ML-PBEsol + spin-orbit coupling gives Sc3As2Te (Immm, No. 71) an electron-phonon resistivity at 300 K of 19.6 μΩ cm.
ML-r²SCAN predicts that SrCu2 (Fd-3m, No. 227) has an electron-phonon resistivity at 300 K of 17.5 μΩ cm.
ML-r²SCAN gives YTa10TiAl4Ge4 (R-3m, No. 166) an electron-phonon resistivity at 300 K of 92 μΩ cm.
ML-r²SCAN gives Sc5Zn4SiPt6Au (R-3m, No. 166) an electron-phonon resistivity at 300 K of 42.5 μΩ cm.
ML-r²SCAN gives In2BaTe (R-3m) an electron-phonon resistivity at 300 K of 78 μΩ cm.
ML-PBEsol + spin-orbit coupling gives GeTi2 (Fm-3m, No. 225) an electron-phonon resistivity at 300 K of 44.9 μΩ cm.
ML-PBEsol gives ScZr3C2 (Pmma, No. 51) an electron-phonon resistivity at 300 K of 52 μΩ cm.
ML-r²SCAN gives Cr2CuAsN (P1) an electron-phonon resistivity at 300 K of 79 μΩ cm.